Estimates from a network trained on simulations for known or invented materials (not simulated directly).

ML-r2SCAN run on tetragonal Ge1 Ir1 Lu1 (No. 129) finished: predicted bandgap = 0.00 eV
ML-HSE06 + SOC run on GaAs0.3125Sb0.6875/GaAs0.375Sb0.625 on GaAs(001) (remark: this method failed a lab check) finished: E_v(GaAs₀.₃₁₂₅Sb₀.₆₈₇₅) - E_v(GaAs₀.₃₇₅Sb₀.₆₂₅) = 0.06 eV
ML-r2SCAN run on rhombohedral Ge1 Pd2 Te1 (No. 166) finished: formation energy = -0.27 eV per atom
ML-r2SCAN+rVV10 run on rhombohedral Ga2 Mg1 N2 Nd2 S9 (No. 166), (0001) facet (remark: 4f levels left out) finished: valence band maximum below the vacuum level = 6.18 eV